Machine-learning estimates, not calculations

Compound	Symmetry	Case	Method	Remark	Result
4H-SiC	P63mc	Mg on C's site next to vanadium (V, which isn't a vacancy) on Si's site	ML-DFT-HSE06	shallow levels aren't counted	transition level above valence band (0/-1) 1.51 eV
anatase TiO2	I41/amd	Cl on O's site next to F on O's site	ML-predicted DFT-HSE06	shallow levels aren't counted	transition level above valence band (+8/+4) 0.68 eV
ceria (CeO2)	Fm-3m	In on Ce's site next to Si on Ce's site	surrogate DFT-HSE06	-	binding energy (positive if they attract) (In_Ce(-1) + Si_Ce(+1) → In_Ce–Si_Ce(0)) 0.55 eV
rutile tin dioxide	-	tantalum-on-tin substitution paired with a titanium-on-tin substitution (Ta_Sn–Ti_Sn)	ML-predicted DFT-HSE06	-	binding energy (positive if they attract) (Ta_Sn(+1) + Ti_Sn(+1) → Ta_Sn–Ti_Sn(+2)) -0.11 eV
monoclinic zirconia	No. 14	selenium-on-oxygen substitution paired with an interstitial chlorine atom (Se_O–Cl_i)	surrogate DFT-HSE06	-	binding energy (positive if they attract) (Se_O(+4) + Cl_i(+1) → Se_O–Cl_i(+5)) 0.1 eV
β-gallium oxide	No. 12	interstitial molybdenum diffusion, singly positive	estimated DFT-r2SCAN	-	migration barrier 0.74 eV
polar orthorhombic hafnium oxide	No. 29	interstitial tungsten diffusion, net charge +4	surrogate DFT-r2SCAN	-	migration barrier 2.7 eV
rhombohedral perovskite lanthanum aluminate	-	rhenium-on-aluminum substitution paired with an interstitial manganese atom (Re_Al–Mn_i)	surrogate DFT-HSE06	-	binding energy (positive if they attract) (Re_Al(+3) + Mn_i(+2) → Re_Al–Mn_i(+5)) -0.74 eV
CdTe	F-43m	C migration by the interstitial mechanism, zinc-blende, charge -2	ML-predicted DFT-r2SCAN	-	migration barrier 0.88 eV
cuprite (cuprous oxide)	-	calcium-on-copper substitution paired with an interstitial chlorine atom (Ca_Cu–Cl_i)	ML-DFT-HSE06	-	binding energy (positive if they attract) (between neutral defects) 2.19 eV
hexagonal lanthanum oxide	-	carbon-on-lanthanum substitution paired with a lanthanum monovacancy (C_La–V_La)	ML-predicted DFT-HSE06	shallow levels aren't counted	transition level above valence band (+1/0) 1.14 eV
α-quartz GeO2	P3121	Ag on Ge's site next to interstitial Fe	estimated DFT-HSE06	shallow levels aren't counted	transition level above valence band (+1/0) 1.87 eV
corundum (alumina)	-	beryllium-on-aluminum substitution paired with a beryllium-on-aluminum substitution (Be_Al–Be_Al)	ML-predicted DFT-HSE06	-	binding energy (positive if they attract) (Be_Al(-1) + Be_Al(0) → Be_Al–Be_Al(-1)) 0.37 eV
rock-salt magnesium oxide	-	lanthanum-on-magnesium substitution paired with a tellurium-on-oxygen substitution (La_Mg–Te_O)	ML-predicted DFT-HSE06	-	binding energy (positive if they attract) (La_Mg(+1) + Te_O(+1) → La_Mg–Te_O(+2)) -0.14 eV
wurtzite gallium nitride	-	carbon-on-nitrogen substitution paired with an yttrium-on-gallium substitution (C_N–Y_Ga)	surrogate DFT-HSE06	-	binding energy (positive if they attract) (Fermi level at mid-gap) -0.43 eV
BeO	P63mc	Fe migration by the interstitial mechanism, wurtzite, charge +2	estimated DFT-HSE06	-	migration barrier 1.65 eV